compound & symmetry & method & result \\
\hline
Li2Sc7I6Br6 & C2/m & ML-r²SCAN+rVV10 & hole DOS effective mass 5.4 mₑ \\
trigonal TiYO & No. 156 & ML-DFT-r2SCAN & DOS(EF) 0.522 per eV per atom \\
orthorhombic AlZn3Hf4 & No. 25 & ML-DFT-r2SCAN & imaginary part of the dielectric constant due to interband transitions at 2 eV 11.5 \\
tetragonal HgMg3S4 & No. 115 & ML-r²SCAN+rVV10 and r²SCAN & mean polar LO phonon energy 37.0 meV \\